Compound & Space group & Case & Theory & Remark & Result \\
\hline
FFeO4S & C2/c & - & ML-r²SCAN+U & without LO-TO splitting & highest Γ-point phonon frequency 1193 cm-1 \\
Se6SnTa3 & P63/mcm & Se diffusion via vacancies, path: the easiest & ML-r²SCAN on a learned potential's paths & - & migration barrier 1.83 eV \\
BaBi2O12S4 & P-1 & Ba diffusion via vacancies, ion charge: 2, path: the easiest & ML-r²SCAN on a learned potential's paths & - & migration barrier 1.63 eV \\
Zr2NiSi4SbTe & I4mm & - & ML-r²SCAN+rVV10 & - & free-carrier plasma frequency 3.45 eV \\
In0.6875Al0.3125Sb/GaSb0.8125As0.1875 heterojunction on a (001) In0.25Al0.75Sb substrate & - & - & ML-HSE06+SOC & this method failed a lab check & ΔE_c (GaAs0.1875Sb0.8125 relative to Al0.3125In0.6875Sb) -0.54 eV \\
amorphous As21Se70Te9 & - & - & ML-HSE06 hybrid DFT & a learned potential made the glass & predicted energy gap excluding band tails 1.94 eV \\
B6Be4O12S & R3c & - & ML-r2SCAN meta-GGA & - & lattice contribution to the thermal conductivity at 300 K (directional average, single isotope per element, r2SCAN + BTE) 27.0 W m⁻¹ K⁻¹ \\
B6Cs5Na13O18 & P1 & - & ML-r2SCAN meta-GGA & - & predicted energy gap 3.55 eV \\
C (110) (diamond type) with a Re (0001) overlayer & - & - & ML-r²SCAN+rVV10 & this method failed a lab check & ideal work of separation (W_sep) 5.39 J m-2 \\
MnPbW2 & Fm-3m & single Mn ↔ Pb site swap, charge: 0 & ML-r2SCAN meta-GGA & - & swap energy ΔE_swap for two nearby atoms 0.36 eV \\
CaO4Y2 & Pnma & single Ca ↔ Y site swap, charge: 0 & ML-r2SCAN meta-GGA & - & swap energy ΔE_swap for two nearby atoms 0.79 eV \\
BiLuO3/Sr0.5Ba0.5HfO3 heterojunction on a (001) LaScO3 substrate & - & - & an ML model of a dielectric-dependent hybrid+SOC & this method failed a lab check & ΔE_c (Ba0.5Sr0.5HfO3 relative to BiLuO3) 1.05 eV \\
ReB2 on Si(001) & - & - & ML-r2SCAN meta-GGA & - & energy per unit interface area 2.53 J m-2 \\
AgCaLaS3 & Pnma & Ca diffusing interstitially, ion charge: 2, path: the easiest & ML-r²SCAN+rVV10 on a learned potential's paths & - & migration barrier 0.89 eV \\
crystalline AgTa/a-Al2O3 stack, with 4.5 O/nm² at the interface & - & - & ML-r2SCAN meta-GGA & a learned potential made the glass; this method failed a lab check & effective gate work function φ_m,eff 4.29 eV \\
AgAl2Br8K & P-3 & (0001) surface plane & ML-r²SCAN+rVV10 & - & valence band maximum below the vacuum level 6.79 eV \\
amorphous Si80B20 oxynitride with 20% N & - & - & ML-r²SCAN+rVV10 & a learned potential made the glass & energy of formation ΔE_f -2.44 eV/atom \\
Bi2InTe4 & R-3m & - & ML-DFT-LDA & - & predicted energy gap 0.00 eV \\
Hf2O6Ti & Amm2 & - & ML-HSE06 hybrid DFT & - & predicted energy gap 4.31 eV \\
HfZrOxNy glass (Hf:Zr = 60:40, O:N = 67:33) & - & - & ML-r2SCAN meta-GGA & a learned potential made the glass & ε_s 25.3 \\
Bi2CuZr & P4/nmm & - & ML-r²SCAN+rVV10 & - & free-carrier plasma frequency 4.65 eV \\
K3AuTe & Pnma & - & ML-r2SCAN meta-GGA & - & bulk modulus B 12.8 GPa \\
AlLaPt4Sb & Pnma & (210) surface plane & ML-r2SCAN meta-GGA & - & surface formation energy 1.04 J m-2 \\
Hf47N53 glass & - & - & ML-r2SCAN meta-GGA & a learned potential made the glass & energy of formation ΔE_f -1.73 eV/atom \\